Machine-learning estimates, not calculations

At the ML-predicted HSE06 level, a Sc_Si substitution beside Be substituting for C in 4H-SiC (remark: shallow levels aren't counted) shows a transition level above valence band (-1/-2) of 1.97 eV.